Estimates, from a fitted model

ML-estimated band gap [eV]
Sn₀.₁₇Ge₀.₈₃S 1.5
CoZnSr₂O₆ 1.3
Na₃BSb₂ 1.5
MnCa₂P₂ 1.3
GaO₀.₀₈Te₀.₉₂ 1.4
Sn₂Tl₃Se₁₁As 1.3
BaGd₀.₉₄Nd₀.₀₆Cl₅ 5.8
Li₂.₂As₀.₁Se₀.₉ 3.0
Ba₂.₈₂Ca₀.₁₈Si₄ 0.58
Cs₃Sb₁.₃Bi₀.₇Cl₉ 2.8
YMg₀.₀₄Zn₀.₉₆O₂ 3.6
Cs2MoBr6 1.5
V₂La₂BrO₉ 3.4
LiInSn3Se8 1.4
BiPSeS₃ 1.6
Cs2RbBiCl6 3.3
BiGaSe₃ 1.3
BaTe10O6 1.6
LuKO₂ 6.0
Zn₃Mg₃Ba₆P₈ 1.2
Mg₃Sb₀.₉₃Bi₁.₀₇ 0.15
Sr₀.₇₅Ba₀.₂₅CdGeS₄ 3.1
Zr₀.₈₅Ru₀.₁₅ClO₀.₄₃ 0.9
Al₅Cd₄RbSe₁₂ 2.6
Ta₂SrRb₂O₇ 3.8
Ge₀.₂₉TePb₀.₇₁ 0.36
Sb₂PSe₂ 1.1
GeO₀.₄₃Se₀.₅₇ 1.6
Nd₂Zr₁.₉₂Ce₀.₀₈O₇ 4.6
Na₂Be₀.₉₈Zn₀.₀₂SiO₄ 6.4
Ga₃Ca₃N₅ 2.9
tetragonal Na₃TeClO₄ (space group P4/nmm, No. 129) 4.0